Approximate values from a learned model for known or invented materials (not simulated directly):

Q: What does ML-HSE give for a selenium antisite on the hafnium site in ThHf$_{2}$Se$_{6}$ [P$\bar{3}$1m] (remark: further charges may be stable)?
A: The (0/+) charge transition level above the VBM is 0.28 eV.

Q: What does ML-r2SCAN with HSE06 band edges give for a sulfur-for-phosphorus substitution in Ba$_{3}$B$_{2}$P$_{4}$ [C2/c] (remark: further charges may be stable)?
A: The (0/+) charge transition level above the VBM is 1.54 eV.

Q: What does ML-DD-RSH-CAM give for a nitrogen-for-oxygen substitution in LiInMo$_{3}$O$_{8}$ [P3m1] (remark: further charges may be stable)?
A: The (0/+) charge transition level above the VBM is 0.73 eV.

Task: estimate the ML-HSE result for an iron-for-zinc substitution in ordered Mg$_{0.5}$Zn$_{0.5}$Te [P$\bar{4}$m2] (remark: further charges may be stable).
Answer: (0/+) charge transition level above the VBM 0.16 eV